Crystal, Space group, Case, Functional, Remark, Result
ScSb3Te6, C2/m, -, ML-r2SCAN+rVV10, -, bulk modulus 28.5 GPa
CsLi2In4Ag2AsS11, P-1, temperature: 300, ML-DFT-r2SCAN, -, mean lattice thermal conductivity with one isotope of each element at 300 K by the Boltzmann equation in r2SCAN 0.52 W/(m K)
Nb (niobium), Im-3m, dilute-limit Te incorporation, ML-DFT-r2SCAN, -, heat of solution from its element -0.65 eV
"In0.6875Ga0.3125As/GaP0.625Sb0.375 heterojunction, strained to In0.6875Ga0.3125As (001)", -, -, ML-HSE06 + spin-orbit coupling, this method failed a lab check, hole barrier from the first layer into the second -0.31 eV
LuHf2V18Rh3, P213, -, ML-DFT-HSE06, -, estimated band gap 0.00 eV
Mo12AlGe3, Pmmm, -, ML-DFT-r2SCAN, -, energy of formation -0.19 eV per atom
Hf2C(010) (Pbcn)/AlInN2(110) (Pmc21) [wurtzite (10-10)] stack, -, -, ML-r2SCAN+rVV10 with HSE06 band edges, this method failed a lab check, electron barrier 0.16 eV
Hf3Al2N (221), P4132, -, "ML-BEEF-vdW, on RPBE's structures", -, adsorption energy of H by BEEF-vdW -1.16 eV